Estimated by a model fitted to DFT

| Compound | Functional | Remark | Ideal work of separation [J/m^2] |
|---|---|---|---|
| P6/mmm TiB2(10-11) on Pnma LaYO3(100) | estimated r2SCAN+rVV10 | this method failed a lab check: work of separation | 1.81 |
| P-6m2 GaSe(0001) on Cmcm BaCu4S3(010) | estimated r2SCAN+rVV10 | - | 0.35 |
| TiAl(001)/V3B4(001) stack | estimated r2SCAN+rVV10 | - | 4.82 |
| CuGaSe2(101)/SrCN2(11-20) stack | estimated r2SCAN+rVV10 | - | 0.84 |
| Ni3Sn4(100)/Tm2O2S(0001) stack | estimated r2SCAN+rVV10 | this method failed a lab check: work of separation | 1.35 |
| Cr2AlC(0001)/trigonal La2O3(0001) stack | estimated r2SCAN+rVV10 | this method failed a lab check: work of separation | 1.66 |
| BaZnOS(010)/CaH2(011) stack | estimated r2SCAN+rVV10 | - | 0.53 |
| Cd(0001) in contact with Ti-terminated 312 MAX-type Ti3AlC2(0001) | estimated r2SCAN+rVV10 | this method has passed no lab check, and failed one on pairs that react | 3.04 |
| rhombohedral CuAlO2(11-20)/cubic CsPbBr3(110) stack | estimated r2SCAN+rVV10 | - | 0.63 |
| β-W(111)/Bi2Ru2O7(111) stack | estimated r2SCAN+rVV10 | - | 4.34 |
| Ir2Si(010)/HfB12(110) stack | estimated r2SCAN+rVV10 | - | 4.84 |
| PtCoO2(11-20)/Al(111) stack | estimated r2SCAN+rVV10 | - | 3.33 |
| V2GaC(10-10)/CoPt(100) stack | estimated r2SCAN+rVV10 | - | 3.14 |
| P63/mmc Hf(10-11) on R32 Ni3Se2(10-11) | estimated r2SCAN+rVV10 | - | 3.27 |
| F-43m CuBr(111)A on P-3m1 AgScSe2(0001) | estimated r2SCAN+rVV10 | - | 0.73 |
| hexagonal Co(10-10)/NdOCl(001) stack | estimated r2SCAN+rVV10 | this method failed a lab check: work of separation | 0.6 |
| V3B2(100)/PrMg(100) stack | estimated r2SCAN+rVV10 | - | 3.26 |
| ZrTe3(001)/Mo2N(001) stack | estimated r2SCAN+rVV10 | - | 1.59 |
| Co3O4(110)/KBr(110) stack | estimated r2SCAN+rVV10 | - | 0.75 |
| Fm-3m Ca(110) on P6322 Ni3N(0001) | estimated r2SCAN+rVV10 | - | 3.21 |
| SnS(100)/InSb(110) stack | estimated r2SCAN+rVV10 | - | 0.27 |
| Sb(0001) in contact with B-type pentoxide-type Nb2O5(110) | estimated r2SCAN+rVV10 | this method failed a lab check: a work of adhesion's change between two substrates | 0.36 |
| TaNi3(010)/Tl2O(0001) stack | estimated r2SCAN+rVV10 | this method failed a lab check: work of separation | 1.79 |
| ZrH2(101)/Cu6Sn5(001) stack | estimated r2SCAN+rVV10 | - | 1.77 |